| formula | method | remark | valence band offset E_v(film) − E_v(substrate) [eV] |
|---|---|---|---|
| hexagonal YInO3(11-20) deposited on cubic Na3OCl(100) | ML-r2SCAN+rVV10 with HSE06 band edges | - | -0.44 |
| cubic Cs2PbCl6(100) deposited on cubic GaN(110) | ML-r2SCAN+rVV10 with HSE06 band edges | - | -1.38 |
| orthorhombic Si2N2O(010) deposited on cubic GaAs(110) | ML-r2SCAN+rVV10 with HSE06 band edges | - | -1.89 |
| hexagonal SrCuAs(10-10) deposited on cubic ScF3(110), coincidence cell 2 | ML-r2SCAN+rVV10 with HSE06 band edges | - | 7.04 |
| cubic BaF2(110) deposited on tetragonal AgAuF4(101) | ML-r2SCAN+rVV10 with HSE06 band edges | - | -1.70 |
| rhombohedral YOF(0001) deposited on trigonal Nd2O2Se(0001) | ML-r2SCAN+rVV10 with HSE06 band edges | 4f levels left out | -2.36 |
| Cmcm Al2TiO5(010) on P63mc InN(0001)A | ML-r2SCAN+rVV10 with HSE06 band edges | - | -1.89 |
| orthorhombic Cu2ZnSiS4(010) deposited on orthorhombic Ca2Ge(001) | ML-r2SCAN+rVV10 with HSE06 band edges | - | -1.85 |
| orthorhombic GeS(100) deposited on cubic CdS(111)A | ML-r2SCAN+rVV10 with HSE06 band edges | - | 0.73 |
| cubic LiBr(100) deposited on tetragonal Cu2HgSiTe4(001) | ML-r2SCAN+rVV10 with HSE06 band edges | - | -2.70 |
| cubic CaSe(100) deposited on cubic Mg3NF3(100) | ML-r2SCAN+rVV10 with HSE06 band edges | - | 1.39 |
| orthorhombic SrY2O4(001) deposited on monoclinic V2O5(001) | ML-r2SCAN+rVV10 with HSE06 band edges | - | 1.73 |
| tetragonal Cs2HgO2(101) deposited on rhombohedral GaGeTe(0001) | ML-r2SCAN+rVV10 with HSE06 band edges | - | -0.11 |
| cubic Na2S(111) deposited on cubic Xe(111) | ML-r2SCAN+rVV10 with HSE06 band edges | - | 3.47 |
| Fm-3m SrCl2(111) on I-42d MgSiAs2(100), fit 2 | ML-r2SCAN+rVV10 with HSE06 band edges | - | -3.49 |
| orthorhombic Sr2Ge(001) deposited on cubic SrO(100) | ML-r2SCAN+rVV10 with HSE06 band edges | - | 3.64 |
| trigonal ThCu2P2(0001) deposited on orthorhombic LaYO3(110) | ML-r2SCAN+rVV10 with HSE06 band edges | - | 2.29 |
| tetragonal K2PtCl4(001) deposited on hexagonal WSe2(0001), coincidence cell 2 | ML-r2SCAN+rVV10 with HSE06 band edges | - | -0.05 |
| Fm-3m RbI(110) on Fm-3m Ba2MgWO6(110) | ML-r2SCAN+rVV10 with HSE06 band edges | - | 0.49 |
| tetragonal ZrO2(001) deposited on hexagonal MoSe2(0001) | ML-r2SCAN+rVV10 with HSE06 band edges | - | -3.40 |
| tetragonal ZnSb2O6(100) deposited on cubic ZnAl2O4(100) | ML-r2SCAN+rVV10 with HSE06 band edges | - | -0.23 |
| cubic Dy2O3(110) deposited on orthorhombic LaYO3(001) | ML-r2SCAN+rVV10 with HSE06 band edges | 4f levels left out | -0.36 |
| cubic SrCl2(111) deposited on cubic Si(100), coincidence cell 2 | ML-r2SCAN+rVV10 with HSE06 band edges | - | -3.63 |
| P-1 Bi4O7(100) on Pca21 HfO2(210) | ML-r2SCAN+rVV10 with HSE06 band edges | - | 0.78 |
| trigonal Si3N4(10-10) deposited on orthorhombic Si2N2O(100) | ML-r2SCAN+rVV10 with HSE06 band edges | - | 0.78 |
| orthorhombic PtO2(110) deposited on cubic CdTe(100) | ML-r2SCAN+rVV10 with HSE06 band edges | - | -0.65 |
| cubic Sc4C3(110) deposited on orthorhombic GeS(100) | ML-r2SCAN+rVV10 with HSE06 band edges | - | 0.94 |
| cubic RuSe2(100) deposited on cubic LiF(100) | ML-r2SCAN+rVV10 with HSE06 band edges | - | 3.61 |
| cubic Be2C(111) deposited on cubic RuTe2(111) | ML-r2SCAN+rVV10 with HSE06 band edges | - | 0.71 |
| hexagonal AlN(11-20) deposited on orthorhombic BaSiO3(001), coincidence cell 2 | ML-r2SCAN+rVV10 with HSE06 band edges | - | 1.89 |
| R-3m RbYS2(0001) on F-43m BeTe(100) | ML-r2SCAN+rVV10 with HSE06 band edges | - | 1.32 |
| Cc Cu2SiS3(010) on Pm-3m LaAlO3(110) | ML-r2SCAN+rVV10 with HSE06 band edges | - | 3.19 |